Predictions of a model fitted to DFT for possibly hypothetical materials (not calculations)

| Formula | Theory | Remark | Conduction band lineup (second layer measured from the first layer) [eV] |
|---|---|---|---|
| lead zirconate/BiGaO₃ heterostructure (substrate: PrYO₃(001)) | an ML model of a dielectric-dependent hybrid + SOC | this method failed a lab check | -0.6 |
| sodium niobate/Sr₀.₅Pb₀.₅HfO₃ heterostructure (substrate: LaScO₃(001)) | an ML model of a dielectric-dependent hybrid + SOC | this method failed a lab check | 1.7 |
| β-Al₀.₅In₀.₂₅Y₁.₂₅O₃/β-Al₁.₅In₀.₂₅Ga₀.₂₅O₃ heterostructure (substrate: β-Ga₂O₃(001)) | an ML model of a dielectric-dependent hybrid + SOC | this method failed a lab check | -0.7 |
| Ba₀.₅Pb₀.₅ZrO₃/Ba₀.₅Pb₀.₅Hf₀.₇₅Ge₀.₂₅O₃ heterostructure (substrate: Ba₀.₅Sr₀.₅Hf₀.₇₅Sn₀.₂₅O₃(001)) | an ML model of a dielectric-dependent hybrid + SOC | this method failed a lab check | 0.0 |